Estimates for ideal, clean interfaces

estimated r²SCAN+rVV10 predicts that P4/mmm CoPt(001)/P4_2/nmc ZrO2(101) (remark: this method failed a lab check: work of separation) has a work of separation (WoS) of 1.83 J m⁻². estimated r²SCAN+rVV10 gives Fm-3m Cu(100) on P3121 IrGe4(0001) a work of separation (WoS) of 2.59 J m⁻².